Estimates for ideal, clean interfaces

estimated r2SCAN+rVV10 run on VC(001) (rock salt structure) with a Ba(110) overlayer (remark: this method has passed no lab check, and failed one on pairs that react) finished: W_sep = 1.61 J/m^2
estimated r2SCAN+rVV10 run on delafossite PtCoO₂(0001)/α-SeO₂(100) (remark: this method failed a lab check: work of separation) finished: W_sep = 2.48 J/m^2
estimated r2SCAN+rVV10 run on P63/mmc PdTe(0001) on R-3m KLaO2(10-14) (remark: this method failed a lab check: work of separation) finished: W_sep = 0.89 J/m^2
estimated r2SCAN+rVV10 run on CoAl(110) on SiO2(100) (rutile structure) (remark: this method failed a lab check: a work of adhesion's change between two substrates) finished: W_sep = 0.44 J/m^2
estimated r2SCAN+rVV10 run on Fm-3m Cs2SnCl6(110) on Fd-3m Ge(110) finished: W_sep = 0.68 J/m^2
estimated r2SCAN+rVV10 run on P213 RhSi(111) on Fm-3m RbBr(100) (remark: this method failed a lab check: work of separation) finished: W_sep = 0.61 J/m^2
estimated r2SCAN+rVV10 run on hexagonal Nb₄AlC₃(0001)/CuAu-I-type MnPt(001) finished: W_sep = 4.26 J/m^2
estimated r2SCAN+rVV10 run on P-3m1 TiTe2(0001) on P4/mmm MnPd(110) finished: W_sep = 1.31 J/m^2